Machine-learning estimates:

We ran ML-r2SCAN on K4TaNb3O12 in R3 and found that its conduction-band effective mass is 1.44 m₀.

We ran ML-r²SCAN, quasi-harmonic to first order on Cs2KFeF6 double perovskite and found that its r²SCAN orientation-averaged coefficient of linear thermal expansion at 300 K is 27.6 10⁻⁶/K.

When the junction between Zn0.5Cd0.5S and MgS on a (110) Ge0.96875Sn0.03125 substrate is calculated with ML-HSE06+SOC (remark: this method failed a lab check), the conduction-band offset (MgS minus Zn0.5Cd0.5S) is 1.08 eV.

When the ScNi/AlN(10-10) interface is calculated with ML-r²SCAN with HSE06 band edges (remark: this method failed a lab check), the Φ_Bn is 2.51 eV.

When the V–Cu antisite pair in VCuSe5 in Cmcm (charge: 0) is calculated with ML-r²SCAN+rVV10, the formation energy of a pair of neighbouring anti-site defects is 1.50 eV.

We ran ML-r²SCAN+rVV10 with HSE06 band edges on Co(0001) on Y2Si2O7(110) (thortveitite structure) and found that its Φ_Bn is 2.48 eV.

When a-Si0.76Sr0.24OxNy (N/(N+O) = 0.29) is calculated with ML-HSE06 (remark: a learned potential made the glass), the estimated band gap including tail states is 4.35 eV.

When Rb3Ta3Tl6Br16 in Cc is calculated with ML-r²SCAN+rVV10, the hole effective mass is 6.7 m₀.

When Cs5Ba2CaCuF14 in Imma is calculated with ML-r2SCAN, the hole effective mass is 11.2 m₀.

When a-B0.62Sn0.38O1.69 is calculated with ML-r²SCAN+rVV10 (remark: a learned potential made the glass), the E_form is -2.13 eV per atom.

We ran ML-HSEsol on Ba2Bi2Pb2Se5S6 in P3m1 and found that its electronic contribution to the dielectric constant is 9.2.

We ran ML-r²SCAN+rVV10 with HSE06 band edges on ML Bi2Se3 on a Pd(100) electrode (remark: this method failed a lab check) and found that its Φ_Bn is -0.47 eV.

We ran ML-r2SCAN on a-Hf0.7Ta0.21Si0.09O2.105 (remark: a learned potential made the glass) and found that its static dielectric constant is 17.1.

We ran ML-HSE06 on a (11-3)-oriented Li6Mn2O5F3 surface in C2/m (from the bulk band edges) and found that its E_vac − E_VBM is 5.76 eV.

We ran ML-r²SCAN+rVV10 on amorphous O68H16Si7N9 at 2.224 g/cm³ (remark: a learned potential made the glass) and found that its E is 81 GPa.

When Ti with Au in solid solution (800 K) is calculated with ML-r2SCAN, the grain-boundary segregation free energy ΔG_seg is -0.33 eV.